Approximate values from a learned model for materials that may not exist (not first-principles results)

Within ML-r2SCAN+rVV10, trigonal CsRbHgI4 (space group P3m1) is found to have a hole effective mass of 1.14 mₑ.
Within ML-r2SCAN with HSE06's shift, amorphous Ge13Se32S55 (remark: a learned potential made the glass; this method failed a lab check) is found to have a predicted optical band gap (Tauc) of 2.04 eV.
Within ML-r2SCAN, orthorhombic CeHf2N4 (space group Cmcm) is found to have a shear modulus G of 126 GPa.
Within ML-HSE06, monoclinic NbGaCuNiPt2 (space group Pm) is found to have a predicted bandgap energy of 0.00 eV.
Within ML-r2SCAN, Na in the Mo matrix (T = 400 K) is found to have a GB segregation free energy of -1.24 eV.
Within an ML model of a dielectric-dependent hybrid with spin–orbit coupling, the interface of Ba0.5Ca0.5TiO3 with CaZrO3, (001) orientation, at the in-plane lattice constant of KTaO3 (remark: this method failed a lab check) is found to have a conduction band offset ΔE_c (positive if lower in the first layer) of 2.16 eV.
the interface of In0.375Ga0.625As0.5P0.5 with Al0.8125Ga0.1875As0.875P0.125, (001) orientation, at the in-plane lattice constant of InP was studied in ML-HSE06 with spin–orbit coupling (remark: this method failed a lab check), where its valence band offset ΔE_v (positive if lower in the second layer) equals 0.23 eV.
hexagonal Sc5MgZn3 (space group P6_3/mcm) was studied in ML-r2SCAN, where its shear modulus G equals 40.6 GPa.